All values below are estimates from a machine-learned model of what the named method would give, not calculations or measurements. Some random noise has been added.

For a system consisting of a layer of Ni(001) on a substrate of rutile-type RuO2(100) with 9.0 atoms/nm² of C sandwiched between them (remark: not checked against measurements), the ML-predicted r2SCAN separation energy per unit area (after relaxation, impurity kept on the side that minimizes the energy) is about 1.2 J/m².
With the ML-predicted r2SCAN+rVV10 functional, the relaxed work of adhesion for wolframite-type MgWO4(010) coated with Au(111), with F at a dose of 5.1e14 cm^-2 at the boundary (remark: this method failed a lab check: a work of adhesion's change between two substrates) works out to about 1.1 J/m².
With the ML-predicted r2SCAN+rVV10 functional, the relaxed work of separation for Al(111) on HfO2(101) (tetragonal zirconia structure) with Ti at 6.7 atoms per nm² between them (remark: this method failed a lab check: a work of adhesion's change between two substrates) works out to 2.1 J/m2.
When ζ-Fe2N-type Mo2C(101) covered first with 4.7e14 atoms/cm² of F and then with Co(0001) (remark: this method has passed no lab check, and failed one on pairs that react) is treated with ML-predicted r2SCAN+rVV10, the work of separation (relaxed separated slabs minus the joined interface, per unit area, with the impurity on its preferred side) is 2.0 J/m2.
For the Be(0001)/Ti-ended TiB2(0001) (aluminium diboride structure) interface with 4.7 atoms of S per square nanometre (remark: not checked against measurements), we find the ML-predicted r2SCAN relaxed work of separation (impurity left on the energetically preferred surface) to be 0.6 J/m2.
For Cr(110) in contact with LaScO3(100) (orthorhombic perovskite structure) across an interface containing 1.2e15 H atoms per square centimetre (remark: not checked against measurements), the relaxed interfacial work of separation expected from ML-predicted r2SCAN is about 1.11 J/m2.
